Assume the ML-estimated mean atomic volume of BaSb5F27 is 14.9 Å³.
Actually the ML-estimated C_12 of V₅GeC₂ is 158 GPa.
The ML-estimated zero-frequency dielectric constant of Bi₃S₂NO₁₁ is 22.
Table 1. Selected properties of BaCo₀.₁₂Cr₁.₈₈As₂. ML-estimated Debye temperature: 270 kelvins
Just to confirm, the room-temperature ML-estimated formation enthalpy of Tb₆Si₂O₁₃ is -3.72 eV/at..
Right, the ML-estimated band-gap energy of Cr0.23Ga1.77O3 is 3.9 electron volts.
entry: Fd3̄m Ge₀.₇Sn₀.₃ | ML-estimated Debye temperature | 301 K
As discussed, the ML-estimated elastic constant C44 of Tb6Ti7Li4O25 is 62 GPa.